Output of a DFT surrogate for materials that may not exist (not first-principles results):

| crystal | space group | case | functional | result |
|---|---|---|---|---|
| Au2SiS3 | No. 9 | - | ML-DFT (r2SCAN) | mean LO phonon frequency ωLO 35.2 meV |
| RaCdF4 | No. 36 | temperature: 300 K | ML-DFT (r2SCAN) | phononic part of the thermal conductivity 1.06 W/m·K |
| CaCo2O4 | No. 57 | temperature: 300 K | ML-r²SCAN+U | median relaxation time of heat-carrying phonons 11.7 ps |
| K3Nd2Br9 | R-3c | - | ML-r²SCAN and r²SCAN+rVV10 | αe 46.7 Å³ per formula unit |